Formula  Symmetry  Functional  Remark  Result
AgNb0.75Ta0.25O3–KNbO3 heterointerface (substrate: NdScO3(001))  -  an ML model of a dielectric-dependent hybrid + spin-orbit coupling  this method failed a lab check  conduction band step from AgTa0.25Nb0.75O3 to KNbO3 -0.10 eV
BaS8  P2/c  ML-r2SCAN meta-GGA  without LO-TO splitting  highest Γ-point phonon frequency 527 1/cm